## LiLaSn2 in Cmcm
ML-PBEsol+SOC results
electrical resistivity at 300 K: 52 micro-ohm cm

## NbAg2(11-20) in P6/mmm
ML-DFT (PBEsol) results
surface energy per unit area: 1.87 J m⁻²

## Au5Al3 in Cmmm
ML-DFT (r2SCAN) results
formation energy per atom: -0.27 eV atom⁻¹

## Nb3Os/BeTe (001) metal-semiconductor junction
ML-r²SCAN with HSE06 band edges results
remark: this method failed a lab check
n-type barrier height: 2.02 eV

## amorphous boron bismuth titanium niobium oxide (B0.42Bi0.42Ti0.08Nb0.08O1.62)
ML-r²SCAN+rVV10 results
remark: a learned potential made the glass
ΔE_form: -2.13 eV atom⁻¹

## CuZn (110) in contact with LaScO3 (010)
ML-r²SCAN+rVV10 results
remark: this method failed a lab check
work of separation W_sep: 1.31 J m⁻²

## Ni3Fe2O6 in C2/m
ML-r²SCAN+U and HSE06 results
total (electronic + ionic) dielectric constant: 14.2

## MgAg/SiGe (001) metal-semiconductor junction
ML-DFT (r2SCAN) results
interfacial energy σ: 0.72 J m⁻²

## In0.6875Al0.3125As0.875P0.125/Zn0.4375Cd0.3125Mg0.25Se interface (substrate: InP(001))
ML-HSE06+SOC results
remark: this method failed a lab check
valence band offset ΔEv (positive if lower in Zn0.4375Cd0.3125Mg0.25Se): 0.90 eV

## BaMgBMoO6(110) in I4/m
ML-DFT (r2SCAN) results
surface energy per unit area: 0.81 J m⁻²

## TiCu2Al/InAlAs2 (001) metal-semiconductor junction
ML-r²SCAN with HSE06 band edges results
remark: this method failed a lab check
n-type barrier height: 0.37 eV

## LiHoS2 in P21/c
ML-DFT (r2SCAN) results
remark: without LO-TO splitting
highest optical phonon frequency at Γ: 374 cm-1

## BaAl2Hg2Te2Se2(102) in Pnma
ML-r²SCAN+rVV10 results
ionization potential (IP): 4.86 eV

## MgBe2S3 in Cmc21
ML-r²SCAN, quasi-harmonic to first order results
αV/3 at room temperature (r2SCAN): 6.6 10⁻⁶/K

## Fm-3m CsF(110) on P63/mmc Ru(0001), fit 2
ML-r²SCAN+rVV10 results
remark: this method failed a lab check
work of separation W_sep: 0.67 J m⁻²

## ruthenium in aluminum at 800 K
ML-DFT (r2SCAN) results
grain boundary segregation free energy: -0.47 eV

## Hf5Si3/Si (111) metal-semiconductor junction, with segregated Pt
ML-r²SCAN with HSE06 band edges results
remark: this method failed a lab check
n-type barrier height: 0.51 eV

## Sr2CuO2I2 in I4/mmm, Cu and I on each other's sites, charge: 0
ML-DFT (r2SCAN) results
defect formation energy E_form of a closely spaced antisite pair: 3.46 eV

## LiNdSi in P4/nmm
ML-DFT (r2SCAN) results
incompressibility: 57 GPa

## amorphous Hf24.8Al13.9O42.9N18.4
ML-r²SCAN with HSE06's shift results
remark: a learned potential made the glass; this method failed a lab check
predicted Tauc bandgap Eg: 3.89 eV

## La3Y3V6Co4O24 in Cm
ML-r²SCAN+U results
formation energy per atom: -2.84 eV atom⁻¹

## PdSi on H-terminated diamond(110)
ML-DFT (r2SCAN) results
interfacial energy σ: 0.35 J m⁻²

## triclinic dibasic calcium phosphate(10-1) in P1, from the bulk band edges
ML-DFT (r2SCAN) results
ionization potential (IP): 7.22 eV

## CsHf2N3(10-10) in P63/mmc, from the bulk band edges
ML-hybrid DFT (HSE06) results
ionization potential (IP): 3.33 eV